Ni4Ge3Si (P21/m) was studied in ML-r2SCAN, where its phonon cut-off frequency ν_max equals 367 cm^-1. Within ML-r2SCAN+rVV10, a nickel(001)/Ti-terminated 211 MAX-structured Ti2AlN(0001) stack (remark: this method failed a lab check) is found to have a metal–substrate work of adhesion Wa (not exceeding 2σ_metal) of 5.8 J/m2.